Surrogate-model predictions

Formula, Functional, Remark, Work of separation [J/m²]
R-3m Bi(0001) on Cmcm CaAg(001), ML-r²SCAN+rVV10, -, 1.14
P-4m2 AlInP2(112) [zincblende (110)] on I-42d CaGeN2(001), ML-r²SCAN+rVV10, -, 1.61
Fm-3m Ac(111) on P-6m2 NbN(10-10), ML-r²SCAN+rVV10, -, 2.74
TaN-terminated Ta2N (10−11)–Pt (111) interface, ML-r²SCAN+rVV10, "this method has passed no lab check, and failed one on pairs that react", 3.88
orthorhombic Pt2Ge3 (100)/orthorhombic CaTi2O4 (010) stack, ML-r²SCAN+rVV10, -, 2.09
NiAs-type RhTe (10-10)/cubic NaCl (100) stack, ML-r²SCAN+rVV10, this method failed a lab check: work of separation, 0.21
orthorhombic LiC (101)/B3 BeTe (110) stack, ML-r²SCAN+rVV10, -, 0.37
P21/c As2Se3(010) on Fm-3m GeTe(100), ML-r²SCAN+rVV10, -, 0.32
B2 TmTl (111)/β-Li3Sb (111) stack, ML-r²SCAN+rVV10, this method failed a lab check: work of separation, 1.17
Fd-3m YNi2(111) on P-3m1 TiS2(0001), ML-r²SCAN+rVV10, this method failed a lab check: work of separation, 2.55
cubic VH2 (111)/hexagonal MoN (11-20) stack, ML-r²SCAN+rVV10, -, 2.91
cubic ZrN (100)/rhombohedral KErTe2 (0001) stack, ML-r²SCAN+rVV10, this method failed a lab check: work of separation, 0.23